ML-r2SCAN+rVV10 gives TlReH₂F₈ (P1̄) a heat of formation with spin-orbit effects included of -2.1 eV atom⁻¹.
ML-DFT (r2SCAN) gives HfCoPtAl (F4̄3m) a heat of formation with spin-orbit effects included of -0.9 eV atom⁻¹.